In place of calculations or measurements, all entries below give a machine-learned model's estimate of what the named method would yield. Some random noise has been added.

Turning to Re occupying one Ge site and substitutional B on the Si site in adjacent positions in the SiGe lattice, the estimated HSE06 binding energy (separated minus paired, all defects neutral) amounts to 0.6 eV.
We report the estimated HSE06 binding energy (neutral pair relative to its separate neutral parts, positive if bound) for the Bi-on-Si substitution in the first coordination shell of one Co atom in an interstitial position in silicon as 0.52 eV.
Estimated HSE06 puts the interstitial detachment energy (cost of moving the added interstitial far from the cluster, all species neutral) for the vacancy-centred ZnV cluster in silicon after capturing an extra Sc atom between lattice sites at about 3.3 eV.
When one Ta atom in an interstitial position and a single Pt atom replacing Ge side by side in SiGe, ordered as zinc blende (the real alloy is random) (remark: all defects neutral) is treated with estimated HSE06, the binding energy is about 1.98 eV.
The predicted pair dissociation energy (energy needed to split the neutral pair into isolated neutral defects) for the H-on-Ge substitution and interstitial H on neighbouring sites in SiGe (F-43m), using estimated HSE06, is 2.8 eV.
The total cluster binding energy for a monovacancy with two P and two Si substituted in its first shell in Ge (Fd-3m) (remark: all defects neutral), according to estimated HSE06, is about 2.8 eV.
For the nearest-neighbour configuration of Pd substituting for Si and Sb on the Si sublattice in SiGe, ordered as zinc blende (the real alloy is random) (remark: all defects neutral), estimated HSE06 gives the defect-defect binding energy as about 1.0 eV.
[estimated HSE06] The neutral binding energy (referenced to the two isolated neutral defects, positive if pairing is favoured) for Li at a site normally held by Ge in the first coordination shell of Br occupying one Si site in SiGe is 3.3 eV.
Estimated HSE06 predicts the binding energy (drop in energy from two distant neutral defects to one neutral pair) for the first-neighbour pair formed by Sr on the Si sublattice and B substituting for Si in SiGe, ordered as zinc blende (the real alloy is random) to be about 0.5 eV.
The capture energy (drop in energy on adding one neutral interstitial to the neutral cluster) that estimated HSE06 assigns to an extra Cu atom between lattice sites bound to a monovacancy with one C substituted in its first shell in Si (Fd-3m) is 3.87 eV.
The estimated HSE06 data give the binding energy (energy released when two neutral defects form a neutral pair) for the nearest-neighbour pair of an extra Li atom between lattice sites and substitutional La on the Ge site in SiGe, ordered as zinc blende (the real alloy is random) as about 1.6 eV.
Within estimated HSE06, the incremental interstitial binding energy for Al at an interstitial site attached to a vacancy with one As on neighbouring lattice sites in Ge (Fd-3m) (remark: all defects neutral) comes to 5.3 eV.
With estimated HSE06, the pair binding strength (energy by which the neutral pair lies below its separate neutral constituents) for a single Mn atom replacing Ge next to the Cr-on-Si substitution in SiGe, ordered as zinc blende (the real alloy is random) is 2.0 eV.
The estimated HSE06 defect-defect binding energy for Sr at a site normally held by Si and substitutional Sn on the Ge site on neighbouring sites in SiGe, ordered as zinc blende (the real alloy is random) (remark: all defects neutral) is about 0.4 eV.
For the sequential binding energy (energy with which the preformed neutral cluster holds one further neutral interstitial) for the Ni_i defect bound to a single SV defect in germanium, the estimated HSE06 value is about 2.94 eV.
